Estimates, from a fitted model

# ML-estimated room-temperature thermal conductivity [W/mK]; ML-estimated atomic volume [Å³]; ML-estimated melting point [K]; ML-estimated formation enthalpy [eV/atom]; ML-estimated bulk modulus [gigapascals]
CdSiSe3: 1.10 25.0 1099 -0.64 38.7
Al3In4Ge5Te15: 0.67 31.4 855 -0.36 27.4
RbCaCl3: 1.56 30.3 1032 -2.62 23.7
Ni3Sb2Se2: 17.6 17.84 1084 -0.34 76
Cs7In4Cl19: 0.68 31.8 818 -1.88 12.0
CuBiSe0.25S0.75O: 0.78 16.60 1207 -0.76 86
P2Ga3Sn: 6.7 22.2 1017 -0.36 72
ZnSnP1.42As0.58: 3.72 23.2 1128 -0.29 68
Pb(V3S4)2: 2.30 16.85 1622 -1.07 90
Rb2TeS3: 0.70 32.7 750 -0.83 14.4
Cs4CdP2: 0.67 43.4 875 -0.47 15.1
Ca3GaSb3: 1.48 29.4 1355 -0.92 41.3
Na2ZrO3: 4.18 12.64 1874 -2.88 82
Mg2Ge0.61Si0.39: 3.92 21.5 1349 -0.32 54
Mg2Ge0.3C0.7: 5.7 16.13 1573 -0.16 80
Si3Rh: 17.3 14.54 1209 -0.15 135
InAl3Sb4 (P-43m, #215): 9.6 30.0 1096 -0.22 53
CaGa2Cl2O3: 3.48 16.82 1295 -2.40 55
Ca0.7CrCd0.3O4: 2.99 14.03 1299 -2.17 71
Ho2Mg3Sn3As2P6: 2.16 24.2 1261 -0.67 61
Yb2Cs7Br3O5: 0.92 30.2 1143 -2.30 24.6
S0.83Se0.17: 1.70 25.9 368 -0.02 9.8
La2Pt2O7: 5.3 13.21 1957 -2.19 175
Nb0.05Ti0.95S2: 5.0 19.16 1454 -1.44 45.7